Surrogate-model predictions.

Task: estimate the ML model of the study of adsorption in HSE06+D4 (starting from r2SCAN's structures) result for Ti<sub>2</sub>ScN(100) surface (Cmmm).
Answer: N adsorption energy (HSE06+D4) -3.49 eV

Task: estimate the ML-RPBE result for MgLu(100) surface (Pm-3m).
Answer: RPBE adsorption energy of Cl -2.89 eV